{"formula": "ClCrDyO4", "sg": "C2/m, monoclinic", "case": "chlorine vacancy diffusion, ion charge: -1, path: the easiest", "xc": "ML-r²SCAN on a learned potential's paths", "migration energy barrier [eV]": 0.96}
{"formula": "Mg7MnB2S3N8", "sg": "F-43m", "case": "N migration by the interstitial mechanism, path: the easiest", "xc": "ML-r²SCAN on a learned potential's paths", "migration energy barrier [eV]": 1.27}